| compound | method | n-type Schottky barrier height [eV] |
|---|---|---|
| In (101)/Ca-terminated CaSnO3 (010) stack | ML-r2SCAN+rVV10 with HSE06 band edges | 0.37 |
| Nb (110)/ThO2 (110) stack | ML-r2SCAN+rVV10 with HSE06 band edges | 1.92 |
| Ga(010) on AlPO4(10−12) (berlinite structure) | ML-r2SCAN+rVV10 with HSE06 band edges | 2.91 |
| Ru (0001)/LaAlO3 (10−14) stack | ML-r2SCAN+rVV10 with HSE06 band edges | 1.75 |
| Sb(0001) on Sr-ended SrSnO3(010) (orthorhombic perovskite structure) | ML-r2SCAN+rVV10 with HSE06 band edges | 1.47 |
| Ba (110)/YTaO4 (010) stack | ML-r2SCAN+rVV10 with HSE06 band edges | 0.60 |
| Ni (111)/SrF2 (110) stack | ML-r2SCAN+rVV10 with HSE06 band edges | 3.96 |
| CuAu(101) on YAlO3(010) (orthorhombic perovskite structure) | ML-r2SCAN+rVV10 with HSE06 band edges | 4.32 |
| Ni (001)/Ta2O5 (100) stack | ML-r2SCAN+rVV10 with HSE06 band edges | 0.99 |
| Pb(111) on MgGa2O4(001) (spinel structure) | ML-r2SCAN+rVV10 with HSE06 band edges | 1.31 |
| Au (111)/ZnF2 (100) stack | ML-r2SCAN+rVV10 with HSE06 band edges | 1.29 |
| V(110) on LiGaO2(010) (β-NaFeO2 structure) | ML-r2SCAN+rVV10 with HSE06 band edges | 0.81 |
| Re(0001) on YAlO3(100) (orthorhombic perovskite structure) | ML-r2SCAN+rVV10 with HSE06 band edges | 3.21 |
| Au (001)/LaAlO3 (10−10) stack | ML-r2SCAN+rVV10 with HSE06 band edges | 2.44 |
| TiN (001)/LiTaO3 (10−10) stack | ML-r2SCAN+rVV10 with HSE06 band edges | 0.69 |
| AgMg(110) on Hf-ended SrHfO3(101) (orthorhombic perovskite structure) | ML-r2SCAN+rVV10 with HSE06 band edges | 1.94 |
| In (101)/MgF2 (101) stack | ML-r2SCAN+rVV10 with HSE06 band edges | 2.68 |
| Ga(010) on HfO2(001) (baddeleyite structure) | ML-r2SCAN+rVV10 with HSE06 band edges | 1.52 |
| Cd (0001)/YF3 (111) stack | ML-r2SCAN+rVV10 with HSE06 band edges | 3.86 |
| Pb (111)/LiYF4 (112) stack | ML-r2SCAN+rVV10 with HSE06 band edges | 3.74 |
| TiAl (101)/YTaO4 (−111) stack | ML-r2SCAN+rVV10 with HSE06 band edges | 1.32 |
| Co (0001)/ThO2 (110) stack | ML-r2SCAN+rVV10 with HSE06 band edges | 2.95 |
| Ni(111) on YAlO3(001) (orthorhombic perovskite structure) | ML-r2SCAN+rVV10 with HSE06 band edges | 3.55 |
| Ni (111)/HfGeO4 (001) stack | ML-r2SCAN+rVV10 with HSE06 band edges | 2.09 |
| Os (0001)/Mg-terminated KMgF3 (001) stack | ML-r2SCAN+rVV10 with HSE06 band edges | 5.12 |
| In (101)/SnO2 (100) stack | ML-r2SCAN+rVV10 with HSE06 band edges | -0.67 |
| Zr (0001)/KCl (001) stack | ML-r2SCAN+rVV10 with HSE06 band edges | 1.55 |
| Y (0001)/layered boron nitride-type BN (0001) stack | ML-r2SCAN+rVV10 with HSE06 band edges | 1.74 |
| Nb (110)/YTaO4 (010) stack | ML-r2SCAN+rVV10 with HSE06 band edges | 1.16 |
| Cu (001)/Ta3N5 (110) stack | ML-r2SCAN+rVV10 with HSE06 band edges | 0.36 |
| Mo (110)/LaGaO3 (010) stack | ML-r2SCAN+rVV10 with HSE06 band edges | 2.11 |
| CuAu (101)/layered boron nitride-type BN (0001) stack | ML-r2SCAN+rVV10 with HSE06 band edges | 3.53 |